Estimates for ideal, clean interfaces

Formula, Functional, Remark, Work of separation W_sep [J/m^2]
Fm-3m RbI(110) on F-43m TiPtGe(110), estimated r2SCAN+rVV10, -, 0.73
F-43m LiZnP (110) with an I41md NbP (001) overlayer, estimated r2SCAN+rVV10, this method failed a lab check: work of separation, 2.38
P4/nmm ZrSiS(001) on Fm-3m PaAs(100), estimated r2SCAN+rVV10, -, 1.14
P63/mmc Ti2GaC(10-10) on P63/mmc Ti2GaN(10-10), estimated r2SCAN+rVV10, -, 4.36